Mg₂BrCl₃ (space group R3̄m), Te substitutional on Br by ML-r2SCAN+rVV10 with HSE06 band edges (remark: further charges may be stable) -> transition level above valence band (+1/0) 1.6 eV
La₃Pb₂W₂O₁₂ (space group P2₁/c) by ML-r2SCAN+U -> mean electron effective mass 3 electron masses
antimony in rhodium at 500 K by ML-r2SCAN -> free energy of segregation to grain boundaries -0.7 eV
Au7In3 (space group P-3c1) by ML-r2SCAN -> bulk modulus 110 GPa
CsRbTl₂Br₃Cl₃ (space group C2/m), (111) surface plane, from the bulk band edges by ML-r2SCAN+rVV10 -> ionization potential 6.3 eV
P (space group R3̄m) by ML-r2SCAN+rVV10 -> mean linear thermal expansion at 300 K 12 ppm/K
Mg₂Ir₅GeB₂ (space group P4/mbm), (100) surface plane by ML-r2SCAN -> work function 4.7 eV
rhombohedral BaSiF₆(101̄0) deposited on cubic Ge(110) by ML-r2SCAN+rVV10 with HSE06 band edges -> valence offset (film less substrate) -6.2 eV
amorphous (K₂O)₀.₆₉(La₂O₃)₀.₃₁ by ML-r2SCAN+rVV10 (remark: a learned potential made the glass) -> Young's modulus 33 GPa
C10H18N2O6 (space group P21), (10-1) surface by ML-r2SCAN+rVV10 -> ionization potential 5.9 eV
amorphous Ge₁₃Te₈₇ by ML-r2SCAN+D3 (remark: a learned potential made the glass) -> formation energy 0.1 eV/atom
Sb₇InN₂ (space group P4/mmm), neutral vacant N site, N-rich by ML-r2SCAN -> formation energy 0.4 eV
amorphous Ge₉Si₁₇Se₇₄ by an ML model of a learned potential -> density 3.4 g/cm³
Ba₃Ga₁₂Co₂Ni₂Ir₅ (space group Cm), Ir vacancy (Va_Ir) diffusion, path: the easiest by ML-r2SCAN on a learned potential's paths -> migration barrier 2.1 eV
RhTe₂/monolayer MoSSe (Se side down) by ML-r2SCAN+rVV10 with HSE06 band edges (remark: this method failed a lab check) -> electron barrier 1.2 eV
ZnAl2GeAs4 (space group P-42m), Al on Ge's site by ML-HSE06 (remark: further charges may be stable) -> transition level above valence band (0/-1) 0.1 eV
Mn2Co4Au3 (space group Cmmm), (021) surface by ML-RPBE -> adsorption energy of S by RPBE -1.5 eV
Mg3ZrSn2O9 (space group P-1) by ML-r2SCAN -> mean linear thermal expansion at 300 K 7 ppm/K
Pm-3m AuZn(100) on P-3m1 HfS2(0001) by ML-r2SCAN+rVV10 with HSE06 band edges (remark: this method failed a lab check) -> electron barrier 0.2 eV
junction between Bi₀.₅Y₀.₅InO₃ and PbSnO₃ grown on BaTiO₃(001) by an ML model of a dielectric-dependent hybrid + SOC (remark: this method failed a lab check) -> electron barrier from the first layer into the second -1.4 eV
SrRh₂InSn (space group P6̄m2) by ML-r2SCAN -> shear modulus 29 GPa
GdTa₃O₉ (space group P2₁/m), (111̄) surface plane by ML-r2SCAN -> surface energy 1.0 J/m²
P63/m Si3N4(11-20) on Fm-3m TiN(100) by ML-r2SCAN+rVV10 (remark: this method failed a lab check) -> work of separation 2.3 J/m²
Cu₂Al₂TeSe₃ (space group C2), Mg substitutional on Al by ML-HSE06 (remark: further charges may be stable) -> transition level above valence band (0/-1) 0.0 eV
mercury in copper at 400 K by ML-r2SCAN -> free energy of segregation to grain boundaries -0.6 eV
Ho₅As₄Te (space group I4/m) by ML-r2SCAN (remark: 4f levels left out) -> predicted band gap 0.0 eV
Be₃Zn₃CuGe (space group P3m1) by ML-r2SCAN (remark: without LO-TO splitting) -> highest zone-center phonon frequency 518 cm⁻¹
Os(0001)/monolayer PtTe₂ by ML-r2SCAN+rVV10 with HSE06 band edges (remark: this method failed a lab check) -> electron barrier 1.0 eV
MgZn₄O₅ (space group I4̄m2), O-on-Zn antisite by ML-r2SCAN with HSE06 band edges (remark: further charges may be stable) -> transition level above valence band (+1/0) 1.0 eV
KIn₃C₂ (space group Immm), neutral vacant C site, C-rich by ML-r2SCAN -> formation energy 2.3 eV
t-ZrO₂(001) with a cubic ZrRh₃(111) overlayer by ML-r2SCAN+rVV10 (remark: this method failed a lab check) -> work of separation 2.2 J/m²
Sc₂NiAu₃ (space group P4mm) by ML-r2SCAN -> bulk modulus 133 GPa